Approximate values from a learned model for materials that may not exist.

interface of Ca0.5Pb0.5HfO3 with Ba0.5Pb0.5SnO3 on a (001) SrHf0.75Sn0.25O3 substrate | an ML model of a dielectric-dependent hybrid + SOC (remark: this method failed a lab check) | conduction band offset ΔEc (positive if lower in Ca0.5Pb0.5HfO3): -2.35 eV
rhombohedral RbTmS2(10-14)/monoclinic Al2O3(100) | ML-r2SCAN+rVV10 (remark: this method failed a lab check) | work of separation W_sep: 0.50 J m-2
lutetium gallium oxide LuGaO3 in Pnma, orthorhombic, (001) surface | an ML model of the study of adsorption in HSE06+D4 (starting from r2SCAN's structures) | HSE06-D4 adsorption energy of OH: 0.84 eV
Os2Te3O(001) in P21, monoclinic | ML-r²SCAN | ionization potential: 4.83 eV
amorphous Cu80Ti20 oxide | ML-r2SCAN with HSE06's shift (remark: a learned potential made the glass; this method failed a lab check) | estimated Tauc-plot optical bandgap: 3.48 eV
RhGa contact to c-BN(001) | ML-r²SCAN | interfacial energy γ: 4.56 J m-2
monolayer arsenene contacted by Ru(10-11) | ML-r2SCAN+rVV10 | unrelaxed separation energy per unit area: 2.89 J m-2
GaN–amorphous Al0.7Zr0.3O1.65 interface | ML-r2SCAN with hybrid band edges (remark: a learned potential made the glass; this method failed a lab check) | conduction band discontinuity (Al0.7Zr0.3O1.65 relative to GaN): 2.24 eV